Estimates for ideal, clean interfaces

a CoAl(110) (Pm$\bar{3}$m)/Ac(111) (Fm$\bar{3}$m) junction was studied in surrogate r²SCAN+rVV10, where its work of separation equals 2.7 J/m². Within surrogate r²SCAN+rVV10, an IrO$_2$(110) (P4$_2$/mnm)/V$_2$B$_3$(010) (Cmcm) junction is found to have a work of separation of 4.5 J/m². a ZrSi$_2$(010) (Cmcm)/TlBr(100) (Pm$\bar{3}$m) junction was studied in surrogate r²SCAN+rVV10 (remark: this method failed a lab check: work of separation), where its work of separation equals 0.9 J/m². Within surrogate r²SCAN+rVV10, a Fe(111) (Im$\bar{3}$m)/Mg(10$\bar{1}$1) (P6$_3$/mmc) junction is found to have a work of separation of 2.5 J/m². Within surrogate r²SCAN+rVV10, a Sr$_2$Sn(100) (Pnma)/HfZrO$_4$(001) (P$\bar{1}$) [baddeleyite (001)] junction is found to have a work of separation of 1.1 J/m². an YPt$_3$(110) (Pm$\bar{3}$m)/CsPbBr$_3$(010) (Pnma) junction was studied in surrogate r²SCAN+rVV10 (remark: this method failed a lab check: work of separation), where its work of separation equals 1.5 J/m². Fd-3m NdPt2(110) on P-62m TaN(10-11) was studied in surrogate r²SCAN+rVV10, where its work of separation equals 2.9 J/m². a Lu$_2$Ti$_2$O$_7$(110) (Fd$\bar{3}$m)/PbTiO$_3$(110) (Pm$\bar{3}$m) junction was studied in surrogate r²SCAN+rVV10, where its work of separation equals 1.2 J/m². a MoP(10$\bar{1}$0) (P$\bar{6}$m2)/AlN(10$\bar{1}$0) (P6$_3$mc) junction was studied in surrogate r²SCAN+rVV10 (remark: this method failed a lab check: work of separation), where its work of separation equals 1.9 J/m². a Cs$_2$HgO$_2$(101) (I4/mmm)/TlAgTe(001) (Pnma) junction was studied in surrogate r²SCAN+rVV10, where its work of separation equals 0.4 J/m². a K(100) (Im$\bar{3}$m)/Ni(100) (Fm$\bar{3}$m) junction was studied in surrogate r²SCAN+rVV10, where its work of separation equals 1.2 J/m². a Tl$_2$O(0001) (R$\bar{3}$m)/TiS$_3$(10$\bar{1}$) (P2$_1$/m) junction was studied in surrogate r²SCAN+rVV10, where its work of separation equals 0.4 J/m². a MgSiAs$_2$(101) (I$\bar{4}$2d)/KTaO$_3$(110) (Pm$\bar{3}$m) junction was studied in surrogate r²SCAN+rVV10, where its work of separation equals 1.2 J/m². a LaZn$_5$(10$\bar{1}$0) (P6/mmm)/RhTe(10$\bar{1}$0) (P6$_3$/mmc) junction was studied in surrogate r²SCAN+rVV10, where its work of separation equals 2.2 J/m². a Mg(10$\bar{1}$1) (P6$_3$/mmc)/InBi(102) (P4/nmm) junction was studied in surrogate r²SCAN+rVV10, where its work of separation equals 0.9 J/m². a Ti$_5$Se$_4$(100) (I4/m)/TbMg(111) (Pm$\bar{3}$m) junction was studied in surrogate r²SCAN+rVV10, where its work of separation equals 1.7 J/m².